# Properties predicted by machine learning (not simulated directly)

According to ML-r2SCAN+rVV10, CuSiSnBiO$_{6}$ in P6$_{3}$/m has a gravimetric heat capacity at constant volume (298 K) of 0.36 J/(g K).
At the ML-DFT (r2SCAN) level, ZrPd2Ag2 in C2/m shows an interband ε$_{2}$ at 3 eV of 17.
At the ML-DFT (r2SCAN) level, Ti$_{2}$Hf$_{3}$As$_{4}$P$_{2}$ in P4/mmm shows a reflectivity (550 nm) of 46 %.
At the ML-DFT (r2SCAN) level, AlCo$_{2}$Nb$_{2}$Sb in I$\bar{4}$2d shows a vibrational free energy at 1000 K of -311 meV atom⁻¹.
At the ML-DFT (r2SCAN) level, Ti6V4InCu in P4/mmm shows an interband ε$_{2}$ at 5 eV of 7.8.
At the ML-DFT (r2SCAN) level, PtRuAg$_{2}$Co$_{2}$Ce$_{6}$C$_{3}$ in C2/m shows a logarithmic derivative of the magnetic moment with respect to volume of 2.5.
According to ML-r2SCAN+rVV10, Sn$_{2}$ZnLa$_{3}$ in Pnma has a density of states at the Fermi level of 0.43 per eV per atom.
According to ML-hybrid DFT (HSE06), C$_{24}$H$_{20}$GaLi in I$\bar{4}$2m has an α$_{el}$ of 41 Å³ per formula unit.
At the ML-DFT (r2SCAN) level, AlRu$_{4}$ in I4/m shows a VLT (10 nm film) of 8.3 %.
According to ML-DFT (r2SCAN), Cu-B-Ti-Si glass (14 at.% B, 13 at.% Ti and 11 at.% Si, balance Cu) (remark: a learned potential made the glass) has an average bond length of 2.53 Å.
According to ML-r2SCAN+U, Cs6Zn3Cu6Ni5O23 in P-1 has a Poisson's ratio of 0.32.
At the ML-r2SCAN+U shifted to the HSE06 gap level, EuCsO$_{2}$ in P6$_{3}$/mmc shows a refractive index n (λ = 589 nm) of 2.0.